Output of a DFT surrogate for real and hypothetical materials

Zn3Cd9Sb4As2 (space group I4/mmm) by ML-DFT-r2SCAN → G 21.4 GPa
(100)-oriented SrMnS2 surface (space group No. 62), from the bulk band edges by ML-DFT-HSE06 → E_vac − E_VBM 6.07 eV
film of zinc-blende AlSb(100) on trigonal La2O2S(0001), fit 3 by ML-r²SCAN+rVV10 with HSE06 band edges → valence-band edge of AlSb above that of La2O2S 2.64 eV
film of cubic TiC(100) on rhombohedral CuAlO2(01-12) by ML-r²SCAN+rVV10 (remark: this method failed a lab check) → interfacial work of separation 1.26 J/m2
CuGeAsTe (space group No. 14) by ML-DFT-r2SCAN → ρ(300 K) 63 μΩ·cm
PdGe on Ga2AsSb(110) by ML-DFT-r2SCAN → γ_int 0.55 J/m2
β-hafnium, single silicon impurity atom by ML-DFT-r2SCAN → solution energy relative to the elemental solute -0.58 eV
Pnnm OsSb2(010) on Pnma Sb2Se3(101), fit 2 by ML-r²SCAN+rVV10 with HSE06 band edges → valence-band edge of OsSb2 above that of Sb2Se3 0.08 eV
InAlP (56.25% In)/GaAsP (12.5% P) heterojunction on a (001) GaP substrate by ML-HSE06 + SOC (remark: this method failed a lab check) → conduction-band edge of GaAs0.875P0.125 above that of In0.5625Al0.4375P 0.36 eV
In0.25Ga0.75As0.4375P0.5625/SiGe (93.75% Ge) heterojunction on a (001) Si0.375Ge0.625 substrate by ML-HSE06 + SOC (remark: this method failed a lab check) → valence-band edge of In0.25Ga0.75As0.4375P0.5625 above that of Si0.0625Ge0.9375 -0.71 eV
Ce3Sn3O11 (space group No. 69) by ML-r²SCAN+U → predicted band gap 0.00 eV
stack with a mixed oxide of cerium (50%) and holmium (50%) between amorphous SiO2 and amorphous HfO2 by ML-DFT-r2SCAN (remark: a learned potential made the glass; this method failed a lab check; the HfO2 is largely crystalline) → Vth change -0.425 V
Ba12Ni6Ge3Bi5 (space group No. 15) by ML-DFT-r2SCAN → predicted band gap 0.00 eV
Ba3SrZn2W2O12 (space group No. 160), point defect V_Ba, at the allowed chemical potentials that minimize its formation energy by ML-r²SCAN with HSE06 band edges (remark: further charges may be stable) → formation energy (EF = Eg/2) 1.54 eV
amorphous Bi53Ag20Al19Ga8 oxide by ML-r²SCAN+rVV10 (remark: a learned potential made the glass) → Young's modulus (Y) 53 GPa
Al0.8125Ga0.1875P0.8125Sb0.1875/GaAsP (18.75% P) heterojunction on a (001) GaP0.9375Sb0.0625 substrate by ML-HSE06 + SOC (remark: this method failed a lab check) → conduction-band edge of GaAs0.8125P0.1875 above that of Al0.8125Ga0.1875P0.8125Sb0.1875 0.51 eV
Ca12Ag16Sn3Sb11 (space group No. 156), point defect V_Sn[0], tin-rich environment by ML-r²SCAN+rVV10 → defect formation energy 1.23 eV
PtCoO2/H-terminated diamond(110) interface by ML-r²SCAN with HSE06 band edges (remark: this method failed a lab check) → n-type barrier height 4.91 eV
NaInF6 (space group No. 148), at 300 kelvin by ML-DFT-r2SCAN → lattice thermal conductivity without isotope scattering 1.41 W/(m K)
stack with a mixed oxide of cerium (75%) and calcium (25%) between amorphous SiO2 and amorphous HfO2 by ML-DFT-r2SCAN (remark: a learned potential made the glass; this method failed a lab check; the HfO2 is largely crystalline) → Vth change -0.546 V
Sn3SbAs2 (space group No. 42) by ML-r²SCAN+rVV10 → G 32.7 GPa
benitoite-type KCaP3O9, interstitial potassium (K_i) diffusion, ion charge: 1, path: the easiest by ML-r²SCAN on a learned potential's paths → E_mig 1.11 eV
(102)-oriented Sr3Zn2Cu surface (space group No. 62) by ML-DFT-r2SCAN → work function Φ 2.61 eV
Be2AlSi2N5 (space group Cc) by ML-DFT-r2SCAN → predicted band gap 5.35 eV
TaZnAl2 (space group No. 139) by ML-DFT-r2SCAN → bulk modulus K 142 GPa
Er6IrI10 (space group P-1) by ML-r²SCAN+rVV10 → effective mass of a hole (m*h) 1.99 mₑ
NdRhSi2 (space group No. 63) by ML-DFT-r2SCAN → ΔEf -0.97 eV atom⁻¹
MoSi2/AlN(0001) interface by ML-DFT-r2SCAN → γ_int 2.83 J/m2
InAs/In0.6875Al0.3125As on InP(001) by ML-HSE06 + SOC (remark: this method failed a lab check) → valence-band edge of InAs above that of In0.6875Al0.3125As 0.25 eV
Pt2Ge/AlN(0001) interface by ML-r²SCAN with HSE06 band edges (remark: this method failed a lab check) → n-type barrier height 3.07 eV
TaIr3 on InGaP2(001) by ML-DFT-r2SCAN → γ_int 0.89 J/m2
amorphous silicon aluminum oxynitride (Al/(Si+Al) = 0.2, N/(N+O) = 0.37) by ML-DFT-r2SCAN (remark: a learned potential made the glass) → form. energy -2.16 eV atom⁻¹